# Surrogate-model predictions for materials that may not exist (not calculations)

Compound	Symmetry	System	Method	Remark	Result
Au3KGeS4	P2_12_12_1	-	ML-DFT (r2SCAN)	-	stiffness coefficient c13 16 GPa
Fe2CuSe3O12	P-1	-	ML-r2SCAN+U	-	largest site-resolved magnetic moment 4.0 μB
SnSe3	Pc	-	ML-r2SCAN+rVV10 shifted to the HSE06 gap	-	direct optical absorption onset E_onset at 10 μm⁻¹ 1.48 eV
FePt2S3	P2_1/m	-	ML-r2SCAN+rVV10	-	ρλ product along the best axis 26.1 ×10⁻¹⁶ Ω m²
GaNi4Y2Si3	P-4m2	-	ML-DFT (r2SCAN)	-	reflectance at 633 nm 50.4 %
Sr2VN3	C2/c	Y on Sr's site, in the growth that favours it most	ML-r2SCAN with HSE06 band edges	further charges may be stable	charge-state +1 formation energy (EF at the VB maximum) -1.89 eV
AlZn4P6SeN13	I-43m	-	ML-DFT (r2SCAN)	-	estimated volume deformation potential of the band gap aV -7.21 eV
Cs2Np2PO4F7	P2_1/c	-	ML-DFT (r2SCAN)	-	separation of the two highest valence bands in the VBM spin channel 0.001 eV
YLiAsF	P4/nmm	-	ML-DFT (r2SCAN)	-	conduction-band effective mass along c 1.49 m_e
ordered Ta0.5Nb0.5IrSb	Pm	-	ML-DFT (r2SCAN)	-	VB1–VB2 splitting 0.006 eV
Ga2MnNiO6	R3	calculated at 300 K	ML-r2SCAN+U	-	volumetric heat capacity at constant volume 3.21 MJ/(m³ K)
AlCoSc2	P4/mmm	-	ML-DFT (r2SCAN)	-	stiffness coefficient c66 74.9 GPa
Sc4CIn2N	P-3m1	-	ML-DFT (r2SCAN)	-	interband imaginary permittivity ε″ at 1.5 eV 16.4
Y6In3Sn3Pd4	P4mm	-	ML-DFT (r2SCAN)	-	interband imaginary permittivity ε″ at 2 eV 18.7
PbZn3Na6I12F2	P1	-	ML-hybrid DFT (HSE06)	-	estimated smallest direct gap 3.79 eV
CuCoCl2H	P4/mmm	-	ML-r2SCAN+U shifted to the HSE06 gap	-	refractive index perpendicular to the c axis at 589 nm 2.08